Estimates, from a fitted model

Table. ML-estimated incompressibility [GPa].
RbGdAs₄O₁₂: 55
Rb2CuF6: 21